Sr3Au2O6 in I4/mmm, neutral Sr vacancy, Sr-rich; ML-r²SCAN; formation enthalpy 8.12 eV
Bi3NiGe2O11 in Pnnn, no. 48, neutral Va(O), at the O-rich extreme; ML-r²SCAN; formation enthalpy 0.27 eV
Tl2Cu2NpS4 in C2/m, no. 12, neutral Va(S), at the S-rich extreme; ML-r2SCAN+rVV10; formation enthalpy 2.86 eV
HfGeS4 in Cmc21, no. 36, neutral Va(S), at the S-rich extreme; ML-r2SCAN+rVV10; formation enthalpy 1.45 eV
LaAl3 in I41/amd, no. 141, neutral Va(La), at the La-rich extreme; ML-r²SCAN; formation enthalpy 3.66 eV
BaSc2S4 in Pnma, no. 62, neutral Va(Ba), at the Ba-rich extreme; ML-r²SCAN; formation enthalpy 6.74 eV
ZrNbWN5 in P4/mmm, no. 123, neutral Va(W), at the W-rich extreme; ML-r²SCAN; formation enthalpy 5.26 eV
FeSi2P2Ru in R-3, no. 148, neutral Va(Ru), at the Ru-rich extreme; ML-r²SCAN; formation enthalpy 3.57 eV
PSi7 in P-43m, neutral P vacancy, P-rich; ML-r²SCAN; formation enthalpy 3.57 eV
WSe in Fm-3m, neutral Se vacancy, Se-rich; ML-PBEsol; formation enthalpy 1.75 eV
TiHg in P4/nmm, no. 129, neutral Va(Ti), at the Ti-rich extreme; ML-r²SCAN; formation enthalpy 1.73 eV
SrAl2O4 in P63, neutral Sr vacancy, Sr-rich; ML-r²SCAN; formation enthalpy 10.64 eV
PbLuAuS3 in Cmcm, no. 63, neutral Va(S), at the S-rich extreme; ML-r²SCAN; formation enthalpy 1.89 eV
CsSmSe2 in P63/mmc, no. 194, neutral Va(Se), at the Se-rich extreme; ML-r²SCAN; formation enthalpy 4.85 eV
ordered NiSe0.125S0.875 in P-1, no. 2, neutral Va(Ni), at the Ni-rich extreme; ML-r²SCAN; formation enthalpy 0.92 eV
NiTi2O5 in C2/c, no. 15, neutral Va(O), at the O-rich extreme; ML-r2SCAN+U; formation enthalpy 5.26 eV
GaSb in R3m, no. 160, neutral Va(Ga), at the Ga-rich extreme; ML-r2SCAN+rVV10; formation enthalpy 1.90 eV
AuGaSe2 in Ibam, no. 72, neutral Va(Se), at the Se-rich extreme; ML-r2SCAN+rVV10; formation enthalpy 2.31 eV
CuGaSi2 in P3m1, neutral Cu vacancy, Cu-rich; ML-r²SCAN; formation enthalpy 0.75 eV
AlFe3B4 in Pm, no. 6, neutral Va(Fe), at the Fe-rich extreme; ML-r²SCAN; formation enthalpy 1.56 eV
HgBe3O4 in P21, neutral O vacancy, O-rich; ML-r²SCAN; formation enthalpy 3.03 eV
Tl2ZnO2 in Ibam, no. 72, neutral Va(O), at the O-rich extreme; ML-r²SCAN; formation enthalpy 3.11 eV
Lu3InC in Pm-3m, no. 221, neutral Va(Lu), at the Lu-rich extreme; ML-r²SCAN; formation enthalpy 4.00 eV
CoIn6O12 in C2/m, no. 12, neutral Va(O), at the O-rich extreme; ML-r²SCAN; formation enthalpy 0.34 eV
NaCuCdGeS4 in Pc, no. 7, neutral Va(Cu), at the Cu-rich extreme; ML-r²SCAN; formation enthalpy 0.79 eV
Sr3Sc2N4 in P212121, no. 19, neutral Va(N), at the N-rich extreme; ML-r²SCAN; formation enthalpy 3.45 eV
As4Nb2O11 in P-1, no. 2, neutral Va(O), at the O-rich extreme; ML-r²SCAN; formation enthalpy 3.30 eV
LiB2PN4 in I-42m, no. 121, neutral Va(N), at the N-rich extreme; ML-r²SCAN; formation enthalpy 4.29 eV
MgTe in Fm-3m, neutral Mg vacancy, Mg-rich; ML-r²SCAN; formation enthalpy 3.24 eV
Cd2Hf3O8 in C2/m, no. 12, neutral Va(O), at the O-rich extreme; ML-HSE06; formation enthalpy 4.95 eV
Mg3Co2O7 in Cmc21, no. 36, neutral Va(Co), at the Co-rich extreme; ML-r2SCAN+U; formation enthalpy 6.33 eV
RbLiHgF6 in P312, neutral F vacancy, F-rich; ML-r²SCAN; formation enthalpy 0.92 eV